# Surrogate-model predictions

SrMnTeSe (R3m), at 300 K
functional: ML-r²SCAN+rVV10
lattice thermal diffusivity: 1.99 mm²/s